# Predictions of a model fitted to DFT for possibly hypothetical materials (not calculations)

With ML-r2SCAN+rVV10, we obtain for InScTe3 in Cc a vibrational free energy (200 K) of -15.9 meV/atom.
Calculations on LaY(PO4)2 in P-3m1 with ML-r²SCAN yield a vibrational free energy (200 K) of 74.0 meV/atom.
With ML-r²SCAN, we obtain for HfGaLuO5 in P2/m a vibrational free energy (200 K) of 53.7 meV/atom.
With ML-r2SCAN+rVV10, we obtain for GaIn2Cu3O6 in C2/m a vibrational free energy (200 K) of 45.4 meV/atom.
Calculations on Mg2MnTiO6 in P1 with ML-r2SCAN+U yield a vibrational free energy (200 K) of 70.0 meV/atom.
Calculations on Gd2Te2Se in R-3m with ML-r2SCAN+rVV10 yield a vibrational free energy (200 K) of -18.6 meV/atom.
Calculations on AlK3As2 in C2/c with ML-r2SCAN+rVV10 yield a vibrational free energy (200 K) of -6.3 meV/atom.
With ML-r2SCAN+U, we obtain for TaNiBa2O6 in P1 a vibrational free energy (200 K) of 41.4 meV/atom.